Properties predicted by machine learning for materials that may not exist (not first-principles results):

ML-r2SCAN+rVV10 with HSE06 band edges gives I-42d CuInSe2(110) on P3221 SiO2(01-11) a band offset VBM(CuInSe2) − VBM(SiO2) of 3.6 eV.

ML-r2SCAN+rVV10 with HSE06 band edges predicts that TbNiSb (110)/BP (110) (remark: 4f levels left out) has a band offset VBM(TbNiSb) − VBM(BP) of 0.4 eV.

ML-r2SCAN+rVV10 with HSE06 band edges gives F-43m ZnSe(100) on P4/nmm BaHfN2(001) a band offset VBM(ZnSe) − VBM(BaHfN2) of -0.5 eV.

ML-r2SCAN+rVV10 with HSE06 band edges predicts that P4/nmm PbClF(001) on R-3c GaF3(0001) has a band offset VBM(PbClF) − VBM(GaF3) of 3.3 eV.

ML-r2SCAN+rVV10 with HSE06 band edges gives LiF (100)/TmN (100) (remark: 4f levels left out) a band offset VBM(LiF) − VBM(TmN) of -6.0 eV.

ML-r2SCAN+rVV10 with HSE06 band edges predicts that Ag3PS4 (010)/Si (110), coincidence cell 4 has a band offset VBM(Ag3PS4) − VBM(Si) of -0.7 eV.

ML-r2SCAN+rVV10 with HSE06 band edges gives RbLaS2 (0001)/InAs (110) a band offset VBM(RbLaS2) − VBM(InAs) of 0.6 eV.

ML-r2SCAN+rVV10 with HSE06 band edges predicts that BeS (110)/CuGaSe2 (101) has a band offset VBM(BeS) − VBM(CuGaSe2) of -1.7 eV.

ML-r2SCAN+rVV10 with HSE06 band edges predicts that FeBO3 (10-14)/Bi4Te3 (10-14) has a band offset VBM(FeBO3) − VBM(Bi4Te3) of -3.0 eV.

ML-r2SCAN+rVV10 with HSE06 band edges gives Pm-3m SrTiO3(100) on Pnma Ca3AsN(110) a band offset VBM(SrTiO3) − VBM(Ca3AsN) of -3.1 eV.

ML-r2SCAN+rVV10 with HSE06 band edges predicts that BiOCl (001)/DyNiSb (100) (remark: 4f levels left out) has a band offset VBM(BiOCl) − VBM(DyNiSb) of -3.8 eV.

ML-r2SCAN+rVV10 with HSE06 band edges predicts that LiI (100)/PbSe (100) has a band offset VBM(LiI) − VBM(PbSe) of -1.5 eV.

ML-r2SCAN+rVV10 with HSE06 band edges predicts that Pm-3m SrZrO3(110) on Fm-3m Ar(110) has a band offset VBM(SrZrO3) − VBM(Ar) of 4.3 eV.

ML-r2SCAN+rVV10 with HSE06 band edges predicts that KMgH3 (110)/Si (100) has a band offset VBM(KMgH3) − VBM(Si) of -2.3 eV.

ML-r2SCAN+rVV10 with HSE06 band edges gives OsSb2 (110)/PbTe (110) a band offset VBM(OsSb2) − VBM(PbTe) of -0.3 eV.

ML-r2SCAN+rVV10 with HSE06 band edges gives BaF2 (111)/Ba3As2O8 (0001) a band offset VBM(BaF2) − VBM(Ba3As2O8) of -2.5 eV.

ML-r2SCAN+rVV10 with HSE06 band edges gives InF3 (01-12)/hexagonal MoTe2 (0001), coincidence cell 2 a band offset VBM(InF3) − VBM(MoTe2) of -5.6 eV.

ML-r2SCAN+rVV10 with HSE06 band edges predicts that P (010)/Nb2Se9 (010) has a band offset VBM(P) − VBM(Nb2Se9) of 0.9 eV.

ML-r2SCAN+rVV10 with HSE06 band edges predicts that AlNbO4 (001)/SnF3 (100) has a band offset VBM(AlNbO4) − VBM(SnF3) of -0.8 eV.

ML-r2SCAN+rVV10 with HSE06 band edges predicts that AlP (110)/SrNb2O6 (011) has a band offset VBM(AlP) − VBM(SrNb2O6) of 2.5 eV.

ML-r2SCAN+rVV10 with HSE06 band edges gives Pnma Ca2Sn(101) on Pna21 ZnSiN2(100) a band offset VBM(Ca2Sn) − VBM(ZnSiN2) of 2.5 eV.

ML-r2SCAN+rVV10 with HSE06 band edges predicts that BaMg2As2 (10-11)/MgBr2 (0001) has a band offset VBM(BaMg2As2) − VBM(MgBr2) of 4.4 eV.

ML-r2SCAN+rVV10 with HSE06 band edges gives F-43m ZnS(110) on F-43m GaAs(110) a band offset VBM(ZnS) − VBM(GaAs) of -1.6 eV.

ML-r2SCAN+rVV10 with HSE06 band edges predicts that Fm-3m Cs2PtCl6(110) on Fm-3m Cs2PtCl6(110), fit 2 has a band offset VBM(film) − VBM(substrate) of 0.0 eV.

ML-r2SCAN+rVV10 with HSE06 band edges predicts that BaS (100)/CuNbO3 (110) has a band offset VBM(BaS) − VBM(CuNbO3) of 0.3 eV.

ML-r2SCAN+rVV10 with HSE06 band edges predicts that P-43m Cu3NbSe4(110) on I-42d AgGaS2(101) has a band offset VBM(Cu3NbSe4) − VBM(AgGaS2) of 0.5 eV.

ML-r2SCAN+rVV10 with HSE06 band edges predicts that hexagonal MoTe2 (0001)/InGaP2 (112) [zincblende (110)] has a band offset VBM(MoTe2) − VBM(InGaP2) of 0.3 eV.

ML-r2SCAN+rVV10 with HSE06 band edges predicts that P63mc CdSe(0001)A on Pm-3m BaSnO3(110) has a band offset VBM(CdSe) − VBM(BaSnO3) of 1.8 eV.

ML-r2SCAN+rVV10 with HSE06 band edges gives LaTaO4 (001)/La2O2Te (101) a band offset VBM(LaTaO4) − VBM(La2O2Te) of -2.8 eV.

ML-r2SCAN+rVV10 with HSE06 band edges gives NaYS2 (0001)/RuGe (100) a band offset VBM(NaYS2) − VBM(RuGe) of -1.3 eV.

ML-r2SCAN+rVV10 with HSE06 band edges predicts that CuAlS2 (110)/MgO (100) has a band offset VBM(CuAlS2) − VBM(MgO) of 1.6 eV.

ML-r2SCAN+rVV10 with HSE06 band edges predicts that P63/mmc MoSe2(0001) on Fm-3m Na2Te(111) has a band offset VBM(MoSe2) − VBM(Na2Te) of -0.5 eV.